Output of a DFT surrogate (not simulated directly)

crystal & symmetry & case & functional & remark & result \\
\hline
Cu2Ti3O7 & P-1 & - & ML-DFT-HSE06 & - & estimated minimum direct band gap 2.5 eV \\
AcNbS4 & I41/a & - & ML-r²SCAN shifted to the HSE06 gap & - & estimated onset–gap separation (E$_{onset}$ − E$_{gap}$) 0.11 eV \\
cubic tin telluride (100) on a hexagonal aluminum nitride (0001)A substrate, fit 2 & - & - & ML-r²SCAN+rVV10 & - & dipole-induced potential shift at the interface 1.0 eV \\
Ho$_{4}$Rb$_{5}$Si$_{4}$O$_{16}$Cl & I$\bar{4}$ & - & ML-DFT-r2SCAN & - & maximum d$_{33}$ over all directions 2 pC/N \\
Tb$_{2}$NiZr$_{8}$ & No. 123 & - & ML-DFT-r2SCAN & probably metallic, and in good metals electrons carry most of the heat & lower limit of lattice thermal conductivity 0.61 W/(m·K) \\
Mg$_{7}$Zn$_{2}$Ba$_{3}$ & R$\bar{3}$m & - & ML-DFT-r2SCAN & - & RMS Fermi velocity 4.0 ×10⁵ m/s \\
C$_{6}$H$_{13}$GaO$_{3}$ & P1 & - & ML-r²SCAN+rVV10 & - & atomic volume 8.7 Å3/atom \\
USr$_{2}$S$_{5}$ & C2/c & - & ML-DFT-r2SCAN & - & electronic polarizability 32 Å³ per formula unit \\
YPt7Sn2P2 & I4/mmm & - & ML-DFT-r2SCAN & - & N(E$_{F}$) with SOC 0.34 per eV per atom \\
PuB$_{3}$S$_{12}$ & Fm$\bar{3}$c & - & ML-DFT-r2SCAN & - & formation energy E$_{f}$ calculated with spin–orbit coupling (SOC) -0.5 eV per atom \\
IrLaCa$_{4}$ & I4/m & - & ML-DFT-r2SCAN & - & energy of the lowest non-ferromagnetic order relative to the ferromagnetic state -1 meV per magnetic atom \\
WInN$_{3}$ & C2/c & - & ML-DFT-r2SCAN & - & elastic stiffness C44 43 GPa \\
Nb11Al4 & P2/m & - & ML-DFT-r2SCAN & - & density of states at the Fermi energy 0.8 per eV per atom \\
O-terminated diamond (100) with an yttrium dicarbide overlayer & - & - & ML-r²SCAN with HSE06 band edges & this method failed a lab check & Φ$_{Bp}$ 1.6 eV \\
sodium triborate & Pna2$_{1}$ & - & ML-DFT-r2SCAN & - & highest polar LO phonon frequency 1578 cm⁻¹ \\
AgCd2GaSe4 & I-42m & Si on Ga's site, in the growth that favours it most & ML-r²SCAN+rVV10 with HSE06 band edges & further charges may be stable & defect formation energy ΔH$_{D}$,q (q = +1, E$_{F}$ = E$_{V}$) -0.5 eV \\
AlTlSr$_{2}$O$_{5}$ & P2$_{1}$/c & - & ML-DFT-r2SCAN & - & maximum ω$_{LO}$(Γ) 821 cm⁻¹ \\
LiGe$_{3}$ & C2/m & Tb at the Ge position, under the most favorable growth conditions for the defect & ML-r²SCAN with HSE06 band edges & further charges may be stable & defect formation energy ΔH$_{D}$,q (q = +2, E$_{F}$ = E$_{V}$) 3.1 eV \\
Ba$_{2}$Cs$_{2}$O$_{3}$ & R$\bar{3}$m & - & ML-DFT-r2SCAN & - & atomisation energy per atom 4.0 eV per atom \\
indium phosphide/In$_{0.6875}$Al$_{0.125}$Ga$_{0.1875}$As$_{0.5}$P$_{0.5}$ interface (substrate: InP(001)) & - & - & ML-HSE06 + spin-orbit coupling & - & estimated E$_{g}$(InP) 1.4 eV \\
Pd$_{3}$InBe$_{3}$Mg$_{12}$ & I4/mmm & - & ML-DFT-r2SCAN & - & atomisation energy per atom 2.6 eV per atom \\
Y$_{3}$B$_{3}$IrTe$_{2}$ & P$\bar{6}$2m & - & ML-DFT-r2SCAN & - & bare conduction-electron plasma energy E$_{p}$ 2.6 eV \\
Sr$_{2}$Ba$_{2}$Sb$_{2}$S & I4/mmm & at a temperature of 300 K & ML-r²SCAN+rVV10 & - & frequency ω at which the normalized cumulative κ$_{L}$ reaches 50% 46 cm⁻¹ \\
Sr$_{6}$P$_{3}$N & R$\bar{3}$ & - & ML-r²SCAN + spin-orbit coupling & - & spin splitting of the conduction band 0 meV \\